Estimates for ideal, clean interfaces

ML-predicted r2SCAN+rVV10 run on I4/mcm Fe2B(001) on I4/mcm Nb5Si3(100) finished: interfacial work of separation = 4.4 J/m^2
ML-predicted r2SCAN+rVV10 run on TiAl3(001) [I4/mmm]/Bi2OS2(001) [P4/nmm] interface (remark: this method failed a lab check: work of separation) finished: interfacial work of separation = 1.9 J/m^2
ML-predicted r2SCAN+rVV10 run on interface between Tl(0001) and Ni2B(101) (remark: this method has passed no lab check, and failed one on pairs that react) finished: interfacial work of separation = 2.1 J/m^2
ML-predicted r2SCAN+rVV10 run on R-3m Ba3P2O8(0001) on R-3m Sb2Te3(0001) finished: interfacial work of separation = 0.2 J/m^2
ML-predicted r2SCAN+rVV10 run on Pm-3n V3Si(100) on Fm-3m MgO(100) (remark: this method failed a lab check: work of separation) finished: interfacial work of separation = 1.2 J/m^2
ML-predicted r2SCAN+rVV10 run on HfSi2(010) [Cmcm]/YSi2(001) [I4_1/amd] interface finished: interfacial work of separation = 3 J/m^2
ML-predicted r2SCAN+rVV10 run on V3Sn(100) [Pm-3n]/IrO2(110) [P4_2/mnm] interface finished: interfacial work of separation = 4.4 J/m^2
ML-predicted r2SCAN+rVV10 run on YB6(111) [Pm-3m]/BaMoO3(111) [Pm-3m] interface finished: interfacial work of separation = 3.2 J/m^2
ML-predicted r2SCAN+rVV10 run on YTaO4(001) [P2/c]/BiVO4(010) [Pbcn] interface finished: interfacial work of separation = 1.8 J/m^2
ML-predicted r2SCAN+rVV10 run on YSi(111) [Cmcm]/Ti3AlN(110) [Pm-3m] interface finished: interfacial work of separation = 2.8 J/m^2
ML-predicted r2SCAN+rVV10 run on Pd3Te2(010) [Cmcm]/CuAu3(110) [Pm-3m] interface finished: interfacial work of separation = 2.2 J/m^2
ML-predicted r2SCAN+rVV10 run on AlGaN2(010) [Pmc2_1] [wurtzite (10-10)]/RuGa2(001) [Fddd] interface finished: interfacial work of separation = 2 J/m^2